Q: What does ML-r2SCAN meta-GGA give for an amorphous SiO2/HfO2 gate stack with AlO_x dipole layer (remark: a learned potential made the glass; this method failed a lab check; the HfO2 is largely crystalline)?
A: The Vth shift is 0.200 V.

Task: estimate the ML-r2SCAN meta-GGA result for amorphous SiO2/HfO2 with a mixed-oxide dipole layer (75% Zr, 25% Ba) (remark: a learned potential made the glass; this method failed a lab check; the HfO2 is largely crystalline).
Answer: Vth shift -0.530 V

Task: estimate the ML-r2SCAN meta-GGA result for amorphous SiO2/HfO2 with a mixed-oxide dipole layer (50% Nd, 50% Tm) (remark: a learned potential made the glass; this method failed a lab check; the HfO2 is largely crystalline).
Answer: Vth shift -0.422 V

Q: What does ML-r2SCAN meta-GGA give for amorphous SiO2/HfO2 with a mixed-oxide dipole layer (75% Ga, 25% Ca) (remark: a learned potential made the glass; this method failed a lab check; the HfO2 is largely crystalline)?
A: The Vth shift is -0.215 V.

Q: What does ML-r2SCAN meta-GGA give for a-SiO2/(Bi,Yb)Ox/a-HfO2 (interlayer with Bi:Yb = 50:50 and 3.6×10¹⁴ cations cm⁻²) (remark: a learned potential made the glass; this method failed a lab check; the HfO2 is largely crystalline)?
A: The Vth shift is -0.540 V.

Task: estimate the ML-r2SCAN meta-GGA result for amorphous SiO2/HfO2 with a mixed-oxide dipole layer (75% Ag, 25% Ti) (remark: a learned potential made the glass; this method failed a lab check; the HfO2 is largely crystalline).
Answer: Vth shift -0.859 V

Task: estimate the ML-r2SCAN meta-GGA result for amorphous SiO2/HfO2 with a mixed-oxide dipole layer (75% Mo, 25% Ce) (remark: a learned potential made the glass; this method failed a lab check; the HfO2 is largely crystalline).
Answer: Vth shift -0.395 V

Task: estimate the ML-r2SCAN meta-GGA result for amorphous SiO2/HfO2 with a mixed-oxide dipole layer (75% Mg, 25% Rb) (remark: a learned potential made the glass; this method failed a lab check; the HfO2 is largely crystalline).
Answer: Vth shift -0.859 V

Q: What does ML-r2SCAN meta-GGA give for amorphous SiO2/HfO2 with an oxide layer of 50% B and 50% Sc (remark: a learned potential made the glass; this method failed a lab check; the HfO2 is largely crystalline)?
A: The Vth shift is -0.173 V.

Task: estimate the ML-r2SCAN meta-GGA result for a-SiO2/(P,Zr)Ox/a-HfO2 (interlayer with P:Zr = 50:50 and 3.6×10¹⁴ cations cm⁻²) (remark: a learned potential made the glass; this method failed a lab check; the HfO2 is largely crystalline).
Answer: Vth shift -0.293 V

Q: What does ML-r2SCAN meta-GGA give for amorphous SiO2/HfO2 with a mixed-oxide dipole layer (75% Po, 25% Dy) (remark: a learned potential made the glass; this method failed a lab check; the HfO2 is largely crystalline)?
A: The Vth shift is -0.785 V.

Task: estimate the ML-r2SCAN meta-GGA result for amorphous SiO2/HfO2 with a mixed-oxide dipole layer (75% Sn, 25% Ti) (remark: a learned potential made the glass; this method failed a lab check; the HfO2 is largely crystalline).
Answer: Vth shift -0.071 V

Task: estimate the ML-r2SCAN meta-GGA result for an amorphous SiO2/HfO2 gate stack with NbO_x dipole layer (remark: a learned potential made the glass; this method failed a lab check; the HfO2 is largely crystalline).
Answer: Vth shift -0.238 V

Task: estimate the ML-r2SCAN meta-GGA result for amorphous SiO2/HfO2 with a mixed-oxide dipole layer (75% Nb, 25% Gd) (remark: a learned potential made the glass; this method failed a lab check; the HfO2 is largely crystalline).
Answer: Vth shift -0.186 V

Task: estimate the ML-r2SCAN meta-GGA result for amorphous SiO2/HfO2 with an oxide layer of 50% La and 50% Na (remark: a learned potential made the glass; this method failed a lab check; the HfO2 is largely crystalline).
Answer: Vth shift -1.200 V

Q: What does ML-r2SCAN meta-GGA give for amorphous SiO2/HfO2 with a mixed-oxide dipole layer (75% W, 25% Pm) (remark: a learned potential made the glass; this method failed a lab check; the HfO2 is largely crystalline)?
A: The Vth shift is -0.279 V.